compound, space group, functional, estimated slope of the minimum direct gap vs. ln(V/V0) [eV]
Ca2FeF6, Pmma, ML-r²SCAN+U, 0.01
MnFe3Se4, Cm, ML-r2SCAN meta-GGA, 1.17
LaFe2LuO6, P1, ML-r²SCAN+U, 1.60
CaZn2As2O8, P-3, ML-r2SCAN meta-GGA, -2.66
EuGd4Mg2PbS5O5, P21/c, ML-r2SCAN meta-GGA, 0.37
NaMgBO3, C2/c, ML-r2SCAN meta-GGA, -7.77
CuMgV2O6, Pna21, ML-r²SCAN+U, 0.64
Hf2Si22GeO36, P1, ML-r2SCAN meta-GGA, 1.04
NH4In(HPO3)2, P63mc, ML-r2SCAN meta-GGA, -4.55
SrCo4InSe8, P1, ML-r2SCAN meta-GGA, 1.49
sodium dipotassium citrate, P-1, ML-r²SCAN+rVV10, 0.45
AlMoS4Cl, C2/m, ML-r2SCAN meta-GGA, 0.55